# A fitted model's guesses for known or invented materials (not calculations)

a-Te₄₈S₁₉Ge₁₇Sb₁₆ | ML-HSE06 (remark: a learned potential made the glass) | estimated E_g excluding tail states: 1.52 eV
Ag(111)/single-layer PbI₂ contact | ML-r2SCAN+rVV10 with HSE06 band edges (remark: this method failed a lab check) | n-type Schottky barrier height: -0.25 eV
As4 Li6 Re1 (space group P4₂/nmc, no. 137) | ML-r2SCAN | rigidity modulus: 25.4 GPa
AlₓGa₁₋ₓAs (x = 0.0625)/AlAs heterojunction, strained to InP (001) | ML-HSE06 + SOC (remark: this method failed a lab check) | valence band offset of Al₀.₀₆₂₅Ga₀.₉₃₇₅As with respect to AlAs: 0.55 eV
Ca5 Hg1 O6 (space group C2/m, no. 12) | ML-HSE06 + SOC | m_e*: 0.49 m₀
Ti3Fe4Ge (space group Im-3m), (310) surface | ML-r2SCAN | E_vac − E_F: 3.79 eV
a-ZnO-In₂O₃-Al₂O₃-SnO₂ (molar ratio 49.7:19.3:18.6:12.4) | ML-r2SCAN+rVV10 (remark: a learned potential made the glass) | formation energy E_f: -2.11 eV per atom
Co1 Fe2 O8 Te2 (space group Cmce, no. 64) | ML-r2SCAN+U | compression modulus: 75 GPa
Ba1 Ge1 O4 Ra1 (space group Pna2₁, no. 33), point defect v_O⁰, O-rich | ML-r2SCAN | energy of formation: 3.98 eV
Mg8RuAg2 (space group Immm) | ML-r2SCAN | plasma energy ħω_p: 4.55 eV
YSc(AlO3)2 (space group C2/c) | ML-r2SCAN (remark: without LO-TO splitting) | ω_max(Γ): 852 cm⁻¹
Au1 Cu1 O5 Tc1 (space group P2₁/m, no. 11) | ML-r2SCAN+U | estimated electronic band gap: 0.91 eV
amorphous As16Se61Te23 | ML-r2SCAN+rVV10 (remark: a learned potential made the glass) | mass density ρ_m: 4.74 g/cc
a-In₂O₃-SiO₂ (molar ratio 44.9:55.1) | ML-r2SCAN+rVV10 (remark: a learned potential made the glass) | mass density ρ_m: 5.15 g/cc
K2GeSe3 (space group P-1), Sb on Ge's site | ML-r2SCAN+rVV10 with HSE06 band edges (remark: further charges may be stable) | E(0/-) - E_VBM: 1.51 eV
V6Co3NiPd3 (space group P3m1) | ML-r2SCAN | estimated electronic band gap: 0.00 eV
Ca5 Ga2 Sb1 (space group I4/mcm, no. 140) | ML-r2SCAN | plasma energy ħω_p: 1.85 eV
TiSb₂(112) [I4/mcm]/MgO(100) [Fm3̄m] | ML-r2SCAN+rVV10 with HSE06 band edges (remark: this method failed a lab check) | n-type Schottky barrier height: 3.81 eV
Sn1 Zr1 (space group I4₁/amd, no. 141), v_Sn migration, path: the easiest | ML-r2SCAN on a learned potential's paths | migration energy ΔE_m: 0.52 eV
Si₁₋ₓGeₓ (x = 0.4375)/ZnS₀.₅Se₀.₁₂₅Te₀.₃₇₅ heterojunction, strained to Si₀.₉₃₇₅Ge₀.₀₆₂₅ (110) | ML-HSE06 + SOC (remark: this method failed a lab check) | valence band offset of Si₀.₅₆₂₅Ge₀.₄₃₇₅ with respect to ZnS₀.₅Se₀.₁₂₅Te₀.₃₇₅: 0.57 eV
Ni1 O4 W1 (space group I4₁md, no. 109), (100) facet, from the bulk band edges | ML-r2SCAN+U | valence band maximum below the vacuum level: 7.64 eV
Au4 Ca3 Mg1 (space group P4/mmm, no. 123), (102) facet | ML-r2SCAN | E_vac − E_F: 3.03 eV
Pb(100)/single-layer Bi₂Se₃ contact | ML-r2SCAN+rVV10 | rigid work of separation: 0.41 J m-2
As5 Mg4 Sb1 Sc1 Y3 (space group P4̄2m, no. 111) | ML-r2SCAN | rigidity modulus: 40.7 GPa